Machine-learning estimates, not calculations

{"formula": "rhombohedral LaAlO3", "case": "O vacancy next to an extra, interstitial Be atom", "xc": "ML-HSE06", "binding energy at E_F = the conduction band's bottom [eV]": 0.55}
{"formula": "wurtzite AlN", "sg": "P63mc", "case": "B on Al's site next to C on Al's site", "xc": "ML-HSE06", "complex binding energy, B_Al(0) + C_Al(0) → B_Al–C_Al(0) [eV]": 0.78}
{"formula": "silicon", "case": "Cl_Si-F_i complex", "xc": "ML-estimated HSE06", "neutral binding energy [eV]": 2.43}
{"formula": "quartz (SiO2)", "sg": "P3221", "case": "Ga_Si substitution paired with a C interstitial", "xc": "surrogate HSE06", "binding energy when E_F lies at the conduction band's bottom [eV]": -1.09}
{"formula": "monoclinic ZrO2", "case": "complex of a Mg atom occupying a Zr site and a Li atom at an interstitial site", "xc": "ML-predicted HSE06", "binding energy of the neutral pair [eV]": 4.15}
{"formula": "rutile SnO2", "case": "Ga atom occupying an O site paired with I at an O site", "xc": "ML-estimated HSE06", "complex binding energy for total charge +4 [eV]": -0.23}
{"formula": "HfZrO4", "sg": "Pc", "case": "single P atom replacing Hf directly beside substitutional Be on the Hf site, an ordered alloy", "xc": "ML-predicted HSE06", "binding energy at E_F = the conduction band's bottom [eV]": -0.13}
{"formula": "bulk 2H-WSe2", "case": "La on W's site next to Mo on W's site", "xc": "ML-estimated HSE06", "energy released by the reaction La_W(-2) + Mo_W(0) → La_W–Mo_W(-2) [eV]": -0.08}
{"formula": "monoclinic Ga2O3", "case": "Fe substituting for Ga directly beside one Ti atom in place of a host Ga atom", "xc": "ML-predicted HSE06", "reaction energy gain for Fe_Ga(-1) + Ti_Ga(0) → Fe_Ga–Ti_Ga(-1) [eV]": 0.04}
{"formula": "theta-Al2O3", "sg": "C2/m", "case": "interstitial Ni next to interstitial Ni", "xc": "ML-predicted HSE06", "pair binding energy (Ni_i(+1) + Ni_i(+2) → Ni_i–Ni_i(+3)) [eV]": -1.03}
{"formula": "zinc-blende ZnSe", "case": "interstitial H atom directly beside the C_Zn substitutional defect", "xc": "surrogate HSE06", "binding energy (positive if they attract) (between neutral defects) [eV]": 2.32}
{"formula": "cubic In2O3", "case": "Se-on-O substitution in the first coordination shell of Si at a site normally held by In", "xc": "estimated HSE06", "binding energy for E_F pinned at the host's own trapped hole's level [eV]": -0.1}